{"compound": "Rh2HfGe", "space_group": "Cmcm", "method": "ML-r2SCAN meta-GGA", "free-carrier plasma frequency [eV]": 3.8}